Machine-learning estimates, not calculations

At the estimated r2SCAN+rVV10 level, Ag(001) on LaOCl(001) (matlockite structure) (remark: this method failed a lab check: a work of adhesion's change between two substrates) shows a work of interfacial separation per unit area of 0.5 J/m2. According to estimated r2SCAN+rVV10, GeSe (100) on a hexagonal ZnS (0001)A substrate has an interface separation energy of 0.3 J/m2.